IrNi/Al2O3 was studied in ML-r2SCAN (remark: a learned potential made the glass), where its unrelaxed work of adhesion equals 1.60 J m⁻².
Within ML-r2SCAN, ScTi2In2Ga (space group Pnma) is found to have a bulk elastic modulus of 90 GPa.
RuGe2 (space group C2/m) was studied in ML-r²SCAN, from the Fermi surface, where its ⟨ħω_p⟩ equals 1.21 eV.
Within ML-r2SCAN, rhombohedral Bi4TeSe2 (space group R-3m) is found to have a bulk elastic modulus of 28.5 GPa.